{"compound": "ML arsenene in contact with TaN(110)", "method": "ML-r2SCAN+rVV10 with HSE06 band edges", "remark": "this method failed a lab check", "electron injection barrier [eV]": 0.9}
{"compound": "ML PdSe2 in contact with PdBi2", "method": "ML-r2SCAN+rVV10 with HSE06 band edges", "remark": "this method failed a lab check", "electron injection barrier [eV]": 0.6}
{"compound": "ML h-BN in contact with 1T-TaS2", "method": "ML-r2SCAN+rVV10 with HSE06 band edges", "remark": "this method failed a lab check", "electron injection barrier [eV]": 3.9}
{"compound": "ML Bi2Se3 in contact with PdTe2", "method": "ML-r2SCAN+rVV10 with HSE06 band edges", "remark": "this method failed a lab check", "electron injection barrier [eV]": -0.6}
{"compound": "ML h-BN in contact with AuIn2(111)", "method": "ML-r2SCAN+rVV10 with HSE06 band edges", "remark": "this method failed a lab check", "electron injection barrier [eV]": 2.7}
{"compound": "ML GaTe in contact with Ca2N", "method": "ML-r2SCAN+rVV10 with HSE06 band edges", "remark": "this method failed a lab check", "electron injection barrier [eV]": 0.5}
{"compound": "ML PdSe2 in contact with Sn(100)", "method": "ML-r2SCAN+rVV10 with HSE06 band edges", "remark": "this method failed a lab check", "electron injection barrier [eV]": 0.7}
{"compound": "monolayer SnS on Mo(110)", "method": "ML-r2SCAN+rVV10 with HSE06 band edges", "remark": "this method failed a lab check", "electron injection barrier [eV]": 0.9}